Surrogate-model predictions

When the P-on-As substitution immediately neighbouring an extra Ni atom between lattice sites in zinc-blende GaAs [F-43m] is calculated with estimated HSE06, the association energy for P_As(0) + Ni_i(+1) → P_As–Ni_i(+1) is 0.07 eV.